Estimates from a network trained on simulations for known or invented materials (not calculations)

crystal; symmetry; system; method; remark; result
glassy tellurium boron oxynitride (B/(Te+B) = 0.35, N/(N+O) = 0.23); -; -; ML-r²SCAN+rVV10; a learned potential made the glass; formation energy per atom -1.3 eV/atom
La3Si2; P4/mbm; -; ML-LDA; -; shear modulus G 34 GPa
Ba0.5Pb0.5Hf0.25Sn0.75O3/KNb0.25Ta0.75O3, coherently strained to (001)-oriented K0.5Na0.5TaO3; -; -; an ML model of a dielectric-dependent hybrid + SOC; this method failed a lab check; electron barrier from Ba0.5Pb0.5Hf0.25Sn0.75O3 into KTa0.75Nb0.25O3 -1.1 eV
glassy lanthanum boron oxynitride (B/(La+B) = 0.25, N/(N+O) = 0.51); -; -; ML-r²SCAN+rVV10; a learned potential made the glass; modulus of elasticity in tension 70 GPa
C5H5ClN4; Cmce, #64; -; ML-r²SCAN+rVV10; -; CBM effective mass 4 m₀
1L GeS contacted by NiTe2; -; -; ML-r²SCAN+rVV10; -; unrelaxed work of separation W_sep 0.4 J/m2
glassy La0.57Si0.39Mg0.04O1.675; -; -; ML-r²SCAN+rVV10; a learned potential made the glass; modulus of elasticity in tension 79 GPa
TiCuSi2; P4/nmm, #129; (116) face; ML-r²SCAN; -; E_vac − E_F 4.5 eV
I4/m Ga2Te5(100) on P63/mmc MoS2(0001); -; -; ML-r²SCAN+rVV10 with HSE06 band edges; -; hole barrier from Ga2Te5 into MoS2 -0.3 eV
Mg2Zr7O16; R-3; neutral O vacancy, O-rich; ML-r²SCAN; -; formation energy 6.2 eV
Ba16ZrTi7S32; P1, #1; -; ML-r²SCAN; -; r2SCAN-calculated ε_inf 5.3
Be26GeS27; F-43m, #216; -; ML-GGA-PBEsol; -; bulk elastic modulus 92 GPa